Approximate values from a learned model for materials that may not exist:

crystal	space group	case	functional	remark	result
AuInGeS3	Cmcm	interstitial H, in the growth that favours it most	ML-r²SCAN+rVV10 with HSE06 band edges	further charges may be stable	formation energy ΔE_f with the Fermi level at the center of the bandgap 1.16 eV
In32P31Cl	P-43m	-	ML-r²SCAN+rVV10	-	bulk modulus 66 GPa
Ni4InSb	Cmcm	-	ML-DFT-r2SCAN	-	plasma frequency ω_p 3.72 eV
P4_2/mnm CrO2(100) deposited on P-4m2 InGaP2(100) [zincblende (110)]	-	-	ML-r²SCAN+rVV10	this method failed a lab check	work of separation (WoS) 1.37 J/m2
TiAl(101) deposited on scheelite-type SrMoO4(112)	-	-	ML-r²SCAN+rVV10 with HSE06 band edges	-	Φ_Bn 0.67 eV
Zn3Be2O5	P2_1	single Zn ↔ Be site swap, charge: 0	ML-DFT-r2SCAN	-	energy required to interchange two atoms on nearby lattice sites 0.08 eV
Ga2BN3	Imm2	-	ML-DFT-r2SCAN	-	static dielectric constant 10.8
SrFe2S4	I4/m	-	ML-DFT-r2SCAN	-	electron band mass 3.4 m_0
Si9Se2	P-4m2	-	ML-DFT-HSE06	-	predicted energy band gap 0.80 eV
a-SiO2/a-HfO2 heterostructure with a ternary oxide interlayer of 50 cation% Ge and 50 cation% W at a cation sheet density of 3.6×10¹⁴ cm⁻²	-	-	ML-DFT-r2SCAN	a learned potential made the glass; this method failed a lab check; the HfO2 is largely crystalline	ΔV_T -0.198 V
Pnnm Bi2O2S(021)/Fd-3m Si(111) interface, fit 2	-	-	ML-r²SCAN+rVV10 with HSE06 band edges	-	E_v(Bi2O2S) - E_v(Si) -1.20 eV
Be(0001) deposited on ilmenite-type MgTiO3(10−14)	-	-	ML-r²SCAN+rVV10 with HSE06 band edges	-	Φ_Bn 1.05 eV